Estimated by a model fitted to DFT

Compound	Space group	Case	Method	Remark	Result
wurtzite AlN	P63mc	Fe on Al's site next to Fe on Al's site	ML-predicted HSE	-	E_b (Fe_Al^0 + Fe_Al^0 -> (Fe_Al–Fe_Al)^0, positive = bound) 0.2 eV
HfZrO4	Pc	Zn on Hf's site next to a vacancy of Hf, an ordered alloy	estimated HSE	-	E_b (neutral pair from neutral constituents, positive = bound) 1.4 eV
4H-SiC	-	defect pair of Br substituting for Si and Ga substituting for Si (Br_Si–Ga_Si)	estimated HSE	shallow levels aren't counted	(+1/0) defect level above the top of the valence band 1.47 eV
zircon-type HfSiO4	-	defect pair of Sc substituting for Si and Ti substituting for Hf (Sc_Si–Ti_Hf)	surrogate HSE	-	E_b (Sc_Si^-1 + Ti_Hf^-1 -> (Sc_Si–Ti_Hf)^-2, positive = bound) -0.12 eV
zinc-blende Si0.5Ge0.5	-	defect pair of the C interstitial and the Co interstitial (C_i–Co_i), modeled as an ordered alloy	estimated HSE	shallow levels aren't counted	(+1/0) defect level above the top of the valence band 0.48 eV
rock-salt MgO	-	defect pair of In substituting for Mg and the H interstitial (In_Mg–H_i)	ML-HSE	-	E_b (In_Mg^+1 + H_i^-1 -> (In_Mg–H_i)^0, positive = bound) 0.84 eV
wurtzite GaN	-	defect pair of Sr substituting for Ga and a Ga monovacancy (Sr_Ga–V_Ga)	surrogate HSE	shallow levels aren't counted	(-2/-3) defect level above the top of the valence band 2.34 eV
bixbyite In2O3	Ia-3	C on O's site next to Mn on In's site	ML-HSE	-	E_b (C_O^+4 + Mn_In^0 -> (C_O–Mn_In)^+4, positive = bound) 0.75 eV
alpha-quartz GeO2	P3121	interstitial Mn next to interstitial N	surrogate HSE	shallow levels aren't counted	(+1/0) defect level above the top of the valence band 3.13 eV
Al2O3	C2/m	Nb migration by the vacancy mechanism, θ-phase, on Al's site, paired with a vacancy of Al, charge -1	ML-estimated HSE	-	migration barrier 2.84 eV
ferroelectric orthorhombic HfO2	-	defect pair of Ta substituting for Hf and the C interstitial (Ta_Hf–C_i)	ML-estimated HSE	-	E_b (Ta_Hf^0 + C_i^-2 -> (Ta_Hf–C_i)^-2, positive = bound) 0.86 eV
MoS2	P63/mmc	Nb_i migration, bulk 2H, charge state +1	ML-predicted HSE	-	migration barrier 1.41 eV
BAs	F-43m	Pt_i migration, zinc-blende, charge state +2	estimated HSE	-	migration barrier 1.86 eV
cubic Y2O3	-	defect pair of I substituting for O and K substituting for Y (I_O–K_Y)	ML-predicted HSE	-	E_b (I_O^+1 + K_Y^0 -> (I_O–K_Y)^+1, positive = bound) 1.9 eV
ZnO	P63mc	Co_i migration, wurtzite, charge state +1	surrogate HSE	-	migration barrier 0.63 eV
WSe2	P63/mmc	Fe migration by the interstitial mechanism, bulk 2H, charge 0	ML-estimated HSE	-	migration barrier 1.04 eV
zinc-blende GaAs	-	defect pair of Li substituting for Ga and Si substituting for As (Li_Ga–Si_As)	ML-HSE	shallow levels aren't counted	(-1/-2) defect level above the top of the valence band 0.73 eV
SiO2	P3221	Bi migration by the interstitial mechanism, α-quartz, charge 0	ML-predicted r²SCAN	-	migration barrier 0.6 eV
tungstenite (WS2)	P63/mmc	defect pair of Li substituting for W and Zr substituting for W (Li_W–Zr_W)	ML-predicted HSE	-	E_b (Fermi level at the valence band maximum, positive = bound) 0.92 eV
ZrO2	P42/nmc	O-vacancy-assisted migration of O-site N, tetragonal, charge state +1	ML-estimated r²SCAN	-	migration barrier 1.13 eV
anatase (TiO2)	-	defect pair of Mn substituting for Ti and Sn substituting for Ti (Mn_Ti–Sn_Ti)	ML-HSE	shallow levels aren't counted	(+1/0) defect level above the top of the valence band 1.31 eV
rhombohedral LaAlO3	R-3c	Br on O's site next to In on Al's site	estimated HSE	-	E_b (Br_O^+3 + In_Al^+1 -> (Br_O–In_Al)^+4, positive = bound) 0.02 eV
diamond cubic Si	-	defect pair of a Pd substitutional and a Pd substitutional (Pd_Si–Pd_Si)	estimated HSE	shallow levels aren't counted	(-1/-2) defect level above the top of the valence band 1.06 eV
3C-GaP	-	defect pair of Cu substituting for Ga and Mo substituting for Ga (Cu_Ga–Mo_Ga)	estimated HSE	shallow levels aren't counted	(0/-1) defect level above the top of the valence band 0.9 eV